# ML estimates

[ML-r2SCAN with HSE06's shift] glassy P0.56Zr0.36Bi0.08O2.24 (remark: a learned potential made the glass; this method failed a lab check): predicted Tauc gap energy ET = 5.41 eV